Surrogate-model predictions

| crystal | symmetry | case | theory | result |
|---|---|---|---|---|
| HfO2 | Pca21 | Lu replacing a Hf atom next to Zr replacing a Hf atom | ML-predicted HSE06 | binding energy, neutral complex from neutral partners -0.01 eV |
| SiC | - | Mo_Si–V_Si pair [+3], 3C | estimated r2SCAN | diffusion barrier 5.58 eV |